Surrogate-model predictions for real and hypothetical materials (not first-principles results):

## amorphous Sn-doped SiO<sub>2</sub> (17 cation % Sn)
ML-r²SCAN with HSE06's shift results
remark: a learned potential made the glass; this method failed a lab check
estimated Tauc gap energy E<sub>T</sub>: 4.91 eV

## amorphous Hf<sub>23.4</sub>Al<sub>10.1</sub>Y<sub>2.5</sub>O<sub>60.8</sub>N<sub>3.2</sub>
ML-r²SCAN with HSE06's shift results
remark: a learned potential made the glass; this method failed a lab check
estimated Tauc gap energy E<sub>T</sub>: 4.85 eV

## amorphous tantalum hafnium lanthanum zirconium oxide (Ta<sub>0.32</sub>Hf<sub>0.27</sub>La<sub>0.24</sub>Zr<sub>0.17</sub>O<sub>2.04</sub>)
ML-r²SCAN with HSE06's shift results
remark: a learned potential made the glass; this method failed a lab check
estimated Tauc gap energy E<sub>T</sub>: 5.02 eV

## amorphous aluminum boron calcium oxide (Al<sub>0.71</sub>B<sub>0.24</sub>Ca<sub>0.05</sub>O<sub>1.475</sub>)
ML-r²SCAN with HSE06's shift results
remark: a learned potential made the glass; this method failed a lab check
estimated Tauc gap energy E<sub>T</sub>: 6.08 eV

## amorphous Zn<sub>24.5</sub>P<sub>11.6</sub>Y<sub>6.9</sub>O<sub>43.3</sub>N<sub>13.7</sub>
ML-r²SCAN with HSE06's shift results
remark: a learned potential made the glass; this method failed a lab check
estimated Tauc gap energy E<sub>T</sub>: 3.65 eV

## amorphous silicon boron magnesium yttrium oxide (Si<sub>0.64</sub>B<sub>0.19</sub>Mg<sub>0.13</sub>Y<sub>0.04</sub>O<sub>1.755</sub>)
ML-r²SCAN with HSE06's shift results
remark: a learned potential made the glass; this method failed a lab check
estimated Tauc gap energy E<sub>T</sub>: 6.89 eV

## amorphous Ti-Si-W-O (cation ratio Ti:Si:W = 85:8:7)
ML-r²SCAN with HSE06's shift results
remark: a learned potential made the glass; this method failed a lab check
estimated Tauc gap energy E<sub>T</sub>: 4.01 eV

## amorphous hafnium titanium yttrium oxide (Hf<sub>0.52</sub>Ti<sub>0.33</sub>Y<sub>0.15</sub>O<sub>1.925</sub>)
ML-r²SCAN with HSE06's shift results
remark: a learned potential made the glass; this method failed a lab check
estimated Tauc gap energy E<sub>T</sub>: 4.34 eV